Estimated by a model fitted to DFT

film of Ta(110) [Im$\bar{3}$m] on SrNb$_{2}$O$_{6}$(010) [P2$_{1}$/c] / estimated r2SCAN+rVV10 (remark: this method failed a lab check: work of separation) / interface separation energy 2.17 J/m²
film of MgGeP$_{2}$(001) [I$\bar{4}$2d] on CoAsS(010) [Pca2$_{1}$] / estimated r2SCAN+rVV10 / interface separation energy 1.27 J/m²
film of Pd(100) [Fm$\bar{3}$m] on ScTe(10$\bar{1}$0) [P6$_{3}$/mmc] / estimated r2SCAN+rVV10 / interface separation energy 2.14 J/m²
Pm-3m FeNi3(111) on I4/mmm Pa(110) / estimated r2SCAN+rVV10 / interface separation energy 4.96 J/m²
P213 PtAl(111) on Fd-3m CoAl2O4(111) / estimated r2SCAN+rVV10 (remark: this method failed a lab check: work of separation) / interface separation energy 2.12 J/m²
film of PdTe(0001) [P6$_{3}$/mmc] on Nb$_{4}$AlC$_{3}$(0001) [P6$_{3}$/mmc] / estimated r2SCAN+rVV10 / interface separation energy 3.38 J/m²
film of HfH$_{2}$(112) [I4/mmm] on Sc$_{3}$InN(100) [Pm$\bar{3}$m] / estimated r2SCAN+rVV10 / interface separation energy 2.71 J/m²
film of Ni$_{3}$N(0001) [P6$_{3}$22] on ScPd$_{3}$(110) [Pm$\bar{3}$m] / estimated r2SCAN+rVV10 / interface separation energy 3.51 J/m²
Pm-3m NbRh3(110) on Pnma Sb2S3(101) / estimated r2SCAN+rVV10 (remark: this method failed a lab check: work of separation) / interface separation energy 2.59 J/m²
film of Dy$_{2}$O$_{2}$Te(102) [I4/mmm] on KLuS$_{2}$(10$\bar{1}$1) [R$\bar{3}$m] / estimated r2SCAN+rVV10 / interface separation energy 0.61 J/m²
film of ZrB$_{2}$(10$\bar{1}$1) [P6/mmm] on V$_{6}$Si$_{5}$(010) [Ibam] / estimated r2SCAN+rVV10 / interface separation energy 3.92 J/m²
film of La(0001) [P6$_{3}$/mmc] on NbN(100) [Fm$\bar{3}$m] / estimated r2SCAN+rVV10 / interface separation energy 2.38 J/m²
film of Ta$_{3}$S$_{2}$(010) [Aem2] on CoGe$_{2}$(201) [Cmce] / estimated r2SCAN+rVV10 / interface separation energy 0.69 J/m²
film of NbIr$_{3}$(111) [Pm$\bar{3}$m] on CdTe(111)A [F$\bar{4}$3m] / estimated r2SCAN+rVV10 (remark: this method failed a lab check: work of separation) / interface separation energy 1.52 J/m²
film of Mg(0001) [P6$_{3}$/mmc] on CoSn(20$\bar{2}$1) [P6/mmm] / estimated r2SCAN+rVV10 / interface separation energy 1.79 J/m²
film of VRh$_{3}$(100) [Pm$\bar{3}$m] on HoMg(100) [Pm$\bar{3}$m] / estimated r2SCAN+rVV10 / interface separation energy 4.31 J/m²